# Values estimated by a neural network for possibly hypothetical materials

| Formula | Symmetry | Method | Remark | Result |
|---|---|---|---|---|
| (01-12) NaBiO3 surface | R-3 | ML-r2SCAN meta-GGA | - | VBM depth below vacuum 6.32 eV |
| AlGaN (81.25% Al)/InAlN (12.5% In) heterostructure, strained to Al0.375Ga0.625N (0001) | - | ML-HSE06 with spin–orbit coupling | this method failed a lab check | ΔE_c (In0.125Al0.875N relative to Al0.8125Ga0.1875N) -0.45 eV |
| CsOs2O6 | Fd-3m | ML-r2SCAN meta-GGA | - | ΔH_f -1.35 eV atom⁻¹ |
| Cu2SiO4 | Cmc21 | ML-HSE06 hybrid DFT | - | optical dielectric constant 3.52 |
| amorphous Si44Al24Hf19Mg13 oxide | - | ML-r²SCAN+rVV10 | a learned potential made the glass | per-atom formation energy -3.17 eV atom⁻¹ |
| La2Pt3Ge3 | Pmmn | ML-r2SCAN meta-GGA | - | shear modulus μ 35.6 GPa |
| (001) Nd4YOBr4 surface | P-42m | ML-DFT (PBEsol) | - | vacuum work function 3.14 eV |
| ZnInNS | Pmn21 | ML-r²SCAN, quasi-harmonic to first order | - | mean linear thermal expansion coefficient at 300 K from r2SCAN 5.5 ppm/°C |